## Ca2 Cu4 Ir2 O7 (space group Cmcm, No. 63)
ML-r²SCAN results
energy of the lowest non-ferromagnetic order relative to the ferromagnetic state: -11 meV per magnetic atom